Surrogate-model predictions

ML-r2SCAN and HSE06 run on SrNi(SO4)2 (space group P-1) finished: ε_inf = 2.7
ML-DFT (r2SCAN) run on lanthanum samarium oxide LaSm3O6 (space group Cm), T/K = 300 finished: lattice thermal conductivity κ_l in the absence of isotopic disorder = 5 W/mK
ML-DFT (r2SCAN) run on face-centered tetragonal indium, titanium dissolved at low concentration finished: heat of solution with respect to the pure elemental solute = 0.3 eV
ML-r2SCAN+rVV10 run on amorphous W78Lu12Ti10 oxide (remark: a learned potential made the glass) finished: formation energy E_f = -2.5 eV atom⁻¹
ML-r2SCAN with HSE06 band edges run on Zr2Ag/GaN(10-10) (remark: this method failed a lab check) finished: barrier height Φ_Bn = 0.7 eV
ML-hybrid DFT (HSE06) run on yttrium orthoferrite (YFeO3) (space group Pnma) finished: ε_inf = 5.0
ML-DFT (r2SCAN) run on Cu-Co compound Cu3Co (space group R-3m) finished: predicted band gap = 0.0 eV
ML-r2SCAN+rVV10 run on Zn(0001) on rock salt-structured TaC(001) (remark: this method failed a lab check) finished: ideal work of separation = 1.3 J/m^2